Surrogate-model predictions

compound & space group & case & theory & remark & result \\
\hline
wurtzite GaN & - & Si at a site normally held by N with the Sn_Ga substitutional defect as its nearest neighbour & estimated HSE06 & shallow levels aren't counted & +1/0 charge-state transition energy above the VBM 0.89 eV \\
bulk 2H-WSe2 & - & one N atom in place of a host Se atom paired with C occupying one Se site at nearest-neighbour distance & estimated HSE06 & shallow levels aren't counted & ε(-2/-3) referenced to the valence band edge 1.42 eV \\
bulk hexagonal BN & - & substitutional Mo on the B site and Mo substituting for B side by side & ML-estimated HSE06 & shallow levels aren't counted & transition level above valence band (+4/+3) 0.32 eV \\
hexagonal La2O3 & - & nearest-neighbor pair of W substituting for La and substitutional Mg on the La sublattice & surrogate HSE06 & shallow levels aren't counted & 0/-1 level, VBM-referenced 4.38 eV \\
4H-SiC & - & B on C's site next to Zn on Si's site & estimated HSE06 & shallow levels aren't counted & transition level above valence band (0/-1) 0.49 eV \\
monoclinic HfO2 & - & Sn on Hf's site next to interstitial Fe & estimated HSE06 & shallow levels aren't counted & transition level above valence band (+2/+1) 2.38 eV \\
hafnon (HfSiO4) & - & complex of Al in place of one Hf atom and a Fe atom occupying a Hf site & surrogate HSE06 & shallow levels aren't counted & transition level above valence band (-2/-3) 4.6 eV \\
theta-Al2O3 & - & substitutional Sc on the Al sublattice beside S on the O site & surrogate HSE06 & shallow levels aren't counted & thermodynamic charge transition level (+3/+2) from the valence band 0.34 eV \\
c-indium oxide & - & vanadium interstitial paired with Mo on the In site & surrogate HSE06 & shallow levels aren't counted & (5+/6+) CTL above the VBM 0.89 eV \\
monoclinic ZrO2 & P21/c & Ni on the Zr sublattice as a nearest neighbour of the Al_Zr substitutional defect & ML-HSE06 & shallow levels aren't counted & (0/-1) level measured from the valence band maximum 1.29 eV \\
HfZrO4 & Pc & S on O's site next to Sb on Hf's site, an ordered alloy & ML-predicted HSE06 & shallow levels aren't counted & location of ε(+3/+1) above the valence band edge 1.79 eV \\
zinc-blende GaAs & - & nearest-neighbor pair of substitutional oxygen on the arsenic sublattice and oxygen replacing an arsenic atom & surrogate HSE06 & shallow levels aren't counted & transition level for +2/0 relative to the VBM 0.48 eV \\
quartz-type GeO2 & - & nearest-neighbor pair of S on the O site and a F atom occupying an O site & surrogate HSE06 & shallow levels aren't counted & transition level above valence band (+1/-1) 4.16 eV \\
α-quartz SiO2 & - & single Na interstitial next to the Re_Si substitutional defect & ML-estimated HSE06 & shallow levels aren't counted & ε(+2/+1) above the valence band maximum 3.06 eV \\
cubic BAs & - & Fe atom occupying a B site next to a Be atom at an interstitial site & ML-HSE06 & shallow levels aren't counted & location of ε(+1/-1) above the valence band edge 0.72 eV \\
anatase TiO2 & - & V_O-Cu_i complex & surrogate HSE06 & shallow levels aren't counted & energy of the +4/+3 transition above the valence band top 1.72 eV \\
β-Ga2O3 & - & N on O's site next to Y on Ga's site & estimated HSE06 & shallow levels aren't counted & transition level above valence band (+2/+1) 1.1 eV \\
zinc-blende GaP & F-43m & Sr-for-Ga substitution complexed with a vanadium interstitial & ML-estimated HSE & shallow levels aren't counted & (0/1+) thermodynamic transition level above the valence band edge 1.06 eV \\
diamond (C) & - & complex of antimony substituting for carbon and interstitial oxygen & estimated HSE06 & shallow levels aren't counted & +1/-1 level relative to the VBM 2.75 eV \\
rhombohedral LaAlO3 & - & nearest-neighbor pair of a Be_Al substitution and a Be_Al substitution & surrogate HSE06 & shallow levels aren't counted & thermodynamic +1/0 level above the valence band 0.64 eV \\
silicon & - & vacancy of Si next to interstitial Ni & ML-HSE06 & shallow levels aren't counted & transition level above valence band (-1/-2) 0.97 eV \\
rutile SnO2 & - & Hf_Sn-Si_Sn pair & surrogate HSE06 & shallow levels aren't counted & transition level above valence band (+2/+1) 0.03 eV \\
wurtzite AlN & - & one Ti atom in place of a host Al atom with a single Mn atom replacing Al as its nearest neighbour & estimated HSE06 & shallow levels aren't counted & thermodynamic charge transition level (+1/0) from the valence band 1.69 eV \\
wurtzite BeO & - & complex of an extra, interstitial Cl atom and a Na atom at an interstitial site & estimated HSE06 & shallow levels aren't counted & +2/+1 level relative to the VBM 4.31 eV \\
tungstenite (WS2) & P63/mmc & Sc at a W site beside Lu on the W site & surrogate HSE06 & shallow levels aren't counted & thermodynamic charge transition level (-1/-2) from the valence band 0.48 eV \\
β-Si3N4 & P63/m & Ag on Si's site next to C on N's site & surrogate HSE06 & shallow levels aren't counted & -1/-2 level, VBM-referenced 2.34 eV \\
wurtzite ZnO & P63mc & S on the O site paired with an O atom at an interstitial site & surrogate HSE06 & shallow levels aren't counted & location of ε(+1/0) above the valence band edge 0.73 eV \\
tetragonal SrTiO3 & I4/mcm & nearest-neighbour pair of Fe on the Sr sublattice and the Sr monovacancy & estimated HSE06 & shallow levels aren't counted & transition level above valence band (-1/-2) 1.66 eV \\
Si2N2O & Cmc21 & first-neighbour pair formed by one W atom in place of a host Si atom and the N vacancy & surrogate HSE06 & shallow levels aren't counted & transition level for -2/-3 relative to the VBM 6.52 eV \\
InGaZnO4 & P2/m & single Se atom replacing O as a nearest neighbour of substitutional Hf on the In site, an ordered alloy & ML-estimated HSE06 & shallow levels aren't counted & transition level above valence band (+3/+1) 0.61 eV \\
rock-salt MgO & - & Nb on Mg's site next to Zr on Mg's site & ML-HSE06 & shallow levels aren't counted & +1/0 thermodynamic level (from VBM) 5.44 eV \\
SiGe, ordered as zinc blende (the real alloy is random) & - & complex of a Sr atom occupying a Si site and a H interstitial & ML-estimated HSE06 & shallow levels aren't counted & transition level above valence band (+1/0) 0.28 eV \\